These calculated values have been blurred a little, so none is exact

monoclinic HfO$_{2}$ (P2$_{1}$/c), Ca at the Hf position next to S at the O position (Ca$_\text{Hf}$–S$_\text{O}$) by approximate HSE -> (0/+2) level relative to the valence band maximum 1.8 eV
β-Si$_{3}$N$_{4}$, C at the N position (C$_\text{N}$) by approximate HSE -> (−1/0) level relative to the valence band maximum 2.2 eV
YF3 (Pnma), C migration by the interstitial mechanism, orthorhombic, charge -2, unpaired electrons: 2 by approximate HSE -> barrier to migration in the [0 0 1] direction 1.05 eV
diamond cubic Si (Fd-3m), S on Si's site next to S on Si's site by approximate HSE -> (+1/+2) level relative to the valence band maximum 0.92 eV
wurtzite GaN, Mn at the Ga position next to the N vacancy (Mn$_\text{Ga}$–V$_\text{N}$) by approximate HSE -> E$_{b}$ (Mn$_\text{Ga}^{+2}$ + V$_\text{N}^{+1}$ ⇌ (Mn$_\text{Ga}$–V$_\text{N}$)$^{+3}$, energy cost of separating the pair) 0.3 eV
zincblende GaAs, Be at the Ga position next to a Ga antisite on the As site (Be$_\text{Ga}$–Ga$_\text{As}$) by approximate HSE -> E$_{b}$ (neutral defects, energy cost of separating the pair) 0.82 eV
alpha-Al$_{2}$O$_{3}$ (R$\bar{3}$c), N at the O position next to the Al vacancy (N$_\text{O}$–V$_\text{Al}$) by approximate HSE (remark: N_O–v_Al(+2) can rearrange into a lower defect; N_O–v_Al can rearrange into a lower defect) -> (+2/+4) level relative to the valence band maximum 1.11 eV
monoclinic ZrO$_{2}$ (P2$_{1}$/c), Sr at the Zr position next to Ti at the Zr position (Sr$_\text{Zr}$–Ti$_\text{Zr}$) by approximate HSE -> E$_{b}$ (Sr$_\text{Zr}^{-2}$ + Ti$_\text{Zr}^{0}$ ⇌ (Sr$_\text{Zr}$–Ti$_\text{Zr}$)$^{-2}$, energy cost of separating the pair) 0.33 eV
bixbyite In$_{2}$O$_{3}$ (Ia$\bar{3}$), Hf–vacancy pair moving on the In sublattice, q=-2 by approximate HSE -> ΔE$_{m}$ for 3D migration 3.06 eV
AlN (P63mc), H migration by the interstitial mechanism, wurtzite, charge +1 by approximate r²SCAN -> barrier to migration along the (0 0 1) plane 0.54 eV
monoclinic Ga$_{2}$O$_{3}$, Sn at the Ga position next to Zn at the Ga position (Sn$_\text{Ga}$–Zn$_\text{Ga}$) by approximate HSE -> E$_{b}$ (Sn$_\text{Ga}^{+1}$ + Zn$_\text{Ga}^{0}$ ⇌ (Sn$_\text{Ga}$–Zn$_\text{Ga}$)$^{+1}$, energy cost of separating the pair) 0.06 eV
rhombohedral LiTaO$_{3}$ (R3c), Ga$_\text{i}$ diffusion, q=+3 by approximate r²SCAN -> barrier to migration along the (0 0 1) plane 2.57 eV
quartz (SiO$_{2}$) (P3$_{2}$21), C at the O position next to F at the O position (C$_\text{O}$–F$_\text{O}$) by approximate HSE (remark: the host may rearrange around C_O–F_O(+3); C_O–F_O(+3) may not be converged) -> E$_{b}$ (C$_\text{O}^{+2}$ + F$_\text{O}^{+1}$ ⇌ (C$_\text{O}$–F$_\text{O}$)$^{+3}$, energy cost of separating the pair) -1.27 eV
zincblende AlAs (F$\bar{4}$3m), C$_\text{i}$ diffusion, q=-2 by approximate HSE -> ΔE$_{m}$ for 3D migration 0.4 eV
bulk 2H-MoS$_{2}$ (P6$_{3}$/mmc), Ag$_\text{i}$ diffusion, q=+1 by approximate r²SCAN -> barrier to migration along the (0 0 1) plane 0.17 eV
4H-SiC (P63mc), S on C's site next to Sc on Si's site by approximate HSE -> E$_{b}$ (Fermi energy at the valence band edge, energy cost of separating the pair) 1.01 eV
anatase TiO$_{2}$ (I4$_{1}$/amd), Si–vacancy pair moving on the Ti sublattice, q=-4 by approximate r²SCAN -> barrier to migration in the [1 0 0] direction 2.69 eV
diamond-cubic Ge, substitutional B atom next to a substitutional Si atom (B$_\text{Ge}$–Si$_\text{Ge}$) by approximate HSE -> E$_{b}$ (B$_\text{Ge}^{-1}$ + Si$_\text{Ge}^{0}$ ⇌ (B$_\text{Ge}$–Si$_\text{Ge}$)$^{-1}$, energy cost of separating the pair) 0.3 eV
ordered ferroelectric HfZrO$_{4}$ (Pc), Zn$_\text{i}$ diffusion, q=0 by approximate HSE -> barrier to migration in the [1 0 0] direction 2.24 eV
wurtzite ZnO (P63mc), Na on Zn's site next to S on O's site by approximate HSE (remark: a level of Na_Zn may be missing) -> E$_{b}$ (Na$_\text{Zn}^{-1}$ + S$_\text{O}^{0}$ ⇌ (Na$_\text{Zn}$–S$_\text{O}$)$^{-1}$, energy cost of separating the pair) -0.3 eV
rocksalt ZrN (Fm$\bar{3}$m), Cu–vacancy pair moving on the Zr sublattice by approximate r²SCAN -> ΔE$_{m}$ for 3D migration 2.73 eV
cubic Y$_{2}$O$_{3}$, Al at the Y position next to interstitial H (Al$_\text{Y}$–H$_\text{i}$) by approximate HSE -> E$_{b}$ (Al$_\text{Y}^{0}$ + H$_\text{i}^{-1}$ ⇌ (Al$_\text{Y}$–H$_\text{i}$)$^{-1}$, energy cost of separating the pair) -0.08 eV
rocksalt MgO, Na at the Mg position next to interstitial H (Na$_\text{Mg}$–H$_\text{i}$) by approximate HSE -> E$_{b}$ (Fermi energy at mid-gap, energy cost of separating the pair) 1.04 eV
Cu2O (Pn-3m), Sn migration by the interstitial mechanism, cuprite, charge 0 by approximate r²SCAN (remark: The lowest form's or the saddle's largest moves, in the smaller cell and then in HSE06, add up to over 0.8 Å, so HSE06's value is less sure) -> ΔE$_{m}$ for 3D migration 1.24 eV